Values estimated by a neural network for materials that may not exist (not simulated directly)

ML-DD-RSH-CAM gives substitutional vanadium on the tantalum site in TaTiCrO₆ (P312, no. 149) (remark: further charges may be stable) a charge-state transition level (0/−) referenced to the VBM of 2.15 eV.
ML-HSE06 predicts that substitutional fluorine on the oxygen site in Au₂O₇Se₂ (Pba2, no. 32) (remark: further charges may be stable) has a charge-state transition level (0/−) referenced to the VBM of 2.42 eV.
ML-r²SCAN with HSE06 band edges gives the oxygen self-interstitial in ordered Sr₀.₂₅Ca₀.₇₅CO₃ (P1̄, no. 2) (remark: further charges may be stable) a charge-state transition level (0/−) referenced to the VBM of 2.34 eV.
ML-r²SCAN+rVV10 with HSE06 band edges predicts that Mg on Al's site in B7AlP8 (F-43m) (remark: further charges may be stable) has a charge-state transition level (0/−) referenced to the VBM of 0.14 eV.
ML-HSE06 gives substitutional bismuth on the barium site in ordered Ba₁.₅Ca₀.₅Si (Ibam, no. 72) (remark: further charges may be stable) a charge-state transition level (0/−) referenced to the VBM of 0.32 eV.
ML-DD-RSH-CAM gives substitutional magnesium on the sodium site in NaP (P2₁2₁2₁, no. 19) (remark: further charges may be stable) a charge-state transition level (0/−) referenced to the VBM of 1.79 eV.
ML-r²SCAN+rVV10 with HSE06 band edges predicts that Si on As's site in SiAs4O8 (F-43m) (remark: further charges may be stable) has a charge-state transition level (0/−) referenced to the VBM of 2.68 eV.
ML-HSE06 predicts that a calcium-on-carbon antisite defect in ordered Sr₀.₅Ca₀.₅CO₃ (C2/c, no. 15) (remark: further charges may be stable) has a charge-state transition level (0/−) referenced to the VBM of 2.23 eV.
ML-DD-RSH-CAM gives substitutional nitrogen on the selenium site in AlGaZn₃Se₆ (R3, no. 146) (remark: further charges may be stable) a charge-state transition level (0/−) referenced to the VBM of 0.62 eV.
ML-r²SCAN+rVV10 with HSE06 band edges gives Se vacancy in AgIn2AsSe2 (I-4m2) (remark: further charges may be stable) a charge-state transition level (0/−) referenced to the VBM of 0.60 eV.
ML-DD-RSH-CAM predicts that substitutional indium on the germanium site in orthorhombic Ru₂Ge₃ (remark: further charges may be stable) has a charge-state transition level (0/−) referenced to the VBM of 0.00 eV.
ML-r²SCAN with HSE06 band edges predicts that Li on Zn's site in Zn3(AsO4)2 (P21/c) (remark: further charges may be stable) has a charge-state transition level (0/−) referenced to the VBM of 1.23 eV.
ML-r²SCAN with HSE06 band edges gives substitutional potassium on the barium site in BaCO₃ (Pnma, no. 62) (remark: further charges may be stable) a charge-state transition level (0/−) referenced to the VBM of 1.53 eV.
ML-r²SCAN+rVV10 with HSE06 band edges predicts that substitutional cadmium on the aluminum site in ordered AlAs₀.₈₇₅P₀.₁₂₅ (F4̄3m, no. 216) (remark: further charges may be stable) has a charge-state transition level (0/−) referenced to the VBM of 0.21 eV.
ML-r²SCAN with HSE06 band edges gives Dy on K's site in KCo5Se8 (C2/m) (remark: further charges may be stable; 4f levels left out) a charge-state transition level (0/−) referenced to the VBM of 0.78 eV.
ML-r²SCAN with HSE06 band edges gives substitutional niobium on the tungsten site in WK₂O₄ (I4/mmm, no. 139) (remark: further charges may be stable) a charge-state transition level (0/−) referenced to the VBM of 1.15 eV.
ML-r²SCAN with HSE06 band edges gives Al on Te's site in BiAl2Te4 (P4/nnc) (remark: further charges may be stable) a charge-state transition level (0/−) referenced to the VBM of 1.24 eV.
ML-HSE06 predicts that a vacancy on the selenium sublattice in FeSrSeF (P4/nmm, no. 129) (remark: further charges may be stable) has a charge-state transition level (0/−) referenced to the VBM of 1.72 eV.
ML-DD-RSH-CAM predicts that substitutional scandium on the calcium site in nordenskiöldine (CaSnB₂O₆) (remark: further charges may be stable) has a charge-state transition level (0/−) referenced to the VBM of 7.11 eV.
ML-r²SCAN+rVV10 with HSE06 band edges predicts that Mg on Nd's site in CaNdAgSe2S (Cmcm) (remark: further charges may be stable; 4f levels left out) has a charge-state transition level (0/−) referenced to the VBM of 0.21 eV.
ML-HSE06 predicts that a vacancy on the bromine sublattice in CaCsBr₃ (Pm3̄m, no. 221) (remark: further charges may be stable) has a charge-state transition level (0/−) referenced to the VBM of 5.23 eV.
ML-HSE06 predicts that substitutional platinum on the oxygen site in AlAgO₂ (R3̄m, no. 166) (remark: further charges may be stable) has a charge-state transition level (0/−) referenced to the VBM of 2.28 eV.
ML-HSE06 gives substitutional nitrogen on the oxygen site in AlInZnO₄ (Cmcm, no. 63) (remark: further charges may be stable) a charge-state transition level (0/−) referenced to the VBM of 1.32 eV.
ML-r²SCAN+rVV10 with HSE06 band edges gives substitutional iron on the cadmium site in ordered Mg₀.₂Cd₀.₈Te (I4̄m2, no. 119) (remark: further charges may be stable) a charge-state transition level (0/−) referenced to the VBM of 1.85 eV.
ML-r²SCAN with HSE06 band edges gives O on F's site in CaMgSbF (P4/nmm) (remark: further charges may be stable) a charge-state transition level (0/−) referenced to the VBM of 0.00 eV.
ML-r²SCAN with HSE06 band edges predicts that a nitrogen-on-germanium antisite defect in alpha-Ge₃N₄ (remark: further charges may be stable) has a charge-state transition level (0/−) referenced to the VBM of 2.56 eV.
ML-r²SCAN with HSE06 band edges predicts that substitutional rubidium on the barium site in Ba₂MgB₂O₆ (R3̄m, no. 166) (remark: further charges may be stable) has a charge-state transition level (0/−) referenced to the VBM of 0.97 eV.
ML-HSE06 predicts that substitutional lithium on the cadmium site in ZnCd₂Te₂Se (Cmc2₁, no. 36) (remark: further charges may be stable) has a charge-state transition level (0/−) referenced to the VBM of 0.04 eV.
ML-HSE06 predicts that Ba vacancy in BaNbTaO6 (P-31c) (remark: further charges may be stable) has a charge-state transition level (0/−) referenced to the VBM of 0.95 eV.
ML-r²SCAN with HSE06 band edges gives the beryllium self-interstitial in Be₂CdS₃ (Fdd2, no. 43) (remark: further charges may be stable) a charge-state transition level (0/−) referenced to the VBM of 3.41 eV.
ML-HSE06 gives interstitial As in Si5SnGeAs (P-3m1) (remark: further charges may be stable) a charge-state transition level (0/−) referenced to the VBM of 0.26 eV.
ML-r²SCAN with HSE06 band edges gives substitutional magnesium on the gallium site in GaAgSe₂ (I4̄2d, no. 122) (remark: further charges may be stable) a charge-state transition level (0/−) referenced to the VBM of 0.03 eV.